Estimates from a network trained on simulations.

[ML-r²SCAN+rVV10 and PBEsol+U] tetragonal SnMnTl2S4 in I-42m: highest shear-mode piezoelectric charge coefficient = 19.9 pC/N